Every entry in this file is a machine-learned estimate of what the listed functional would return, not a calculated or measured result. Some random noise has been added.

Method: estimated HSE06; property: pair binding energy (energy of the isolated neutral defects minus that of the neutral pair); structure: a single O interstitial next to interstitial vanadium in SiGe; value: 0.7 eV.
Next is Te on a host lattice site at an interface site in the NiSi2/Si(110) stack (remark: an idealized interface), where estimated r2SCAN puts the segregation energy per dopant atom at about -1.4 eV.
At the estimated r2SCAN level, the segregation energy per dopant atom for an interface between W and Si(111) containing a single Nb interstitial (remark: an idealized interface) is about -1.77 eV.
For one Ti atom in an interstitial position at an interface site in the amorphous Ta0.8B0.2O2.3/Si3Ge(001) stack (remark: an idealized interface; a learned potential made the glass), the estimated r2SCAN segregation energy (energy change on moving the dopant from inside the semiconductor to its most stable interface site) is -1.19 eV.
The value we adopt for the estimated r2SCAN segregation energy (dopant energy at the best interface site minus that inside the semiconductor) of Nb at an interstitial site at the boundary between Ge(001) and a film of Ti5Ge3 (remark: an idealized interface) is -3.5 eV.
As for a vacancy decorated with one In on adjacent substitutional sites in silicon after capturing the Nb interstitial, the trapping energy (energy released when the neutral cluster binds one more neutral interstitial) with estimated HSE06 comes out at about 2.3 eV.
